| crystal | symmetry | system | theory | E_mig [eV] |
|---|---|---|---|---|
| barium cobalt rhenium oxide (Ba2CoRe2O7) | P-42_1m, tetragonal | Ba hopping between interstitial positions, ion charge: 2, path: the easiest | ML-HSE06 on a learned potential's paths | 0.99 |
| CdSbO2Cl | P2_1/m, monoclinic | Cl diffusion via vacancies, ion charge: 2, path: the easiest | ML-r²SCAN on a learned potential's paths | 0.81 |